crystal	space group	theory	estimated volume deformation potential of the band gap a_V [eV]
Gd3BiO3	C2/m	ML-r2SCAN meta-GGA	-1.56
Ba6YGa(BO3)6	R-3	ML-r2SCAN meta-GGA	-6.51
SrCa(SO4)2	P-3m1	ML-r2SCAN+U	-1.63
La2GaTaO7	Imma	ML-r2SCAN meta-GGA	-1.72
La3YHf2Ag4As6Se24	P-31c	ML-r2SCAN+rVV10	1.86
SrFeGeP2F17	I-43m	ML-r2SCAN+rVV10	0.12
CsBa2P5O15	Pc	ML-r2SCAN meta-GGA	-3.18
IrB3As4	I-42m	ML-r2SCAN meta-GGA	-0.53
Ge3(TaO4)F3	R3	ML-r2SCAN meta-GGA	2.16
SrCuCrSe3	P21/m	ML-r2SCAN meta-GGA	-1.49
RaCrO4	P21/c	ML-r2SCAN meta-GGA	0.01
Cs2ZrW3O12	C2	ML-r2SCAN+rVV10	-1.40
Y4TlZn4InB2O16	R32	ML-r2SCAN meta-GGA	-2.38
CaGaSbO5	C2/c	ML-r2SCAN meta-GGA	-8.36
Cs6Zn6Hg3Se4O8	P-1	ML-r2SCAN+rVV10	-2.11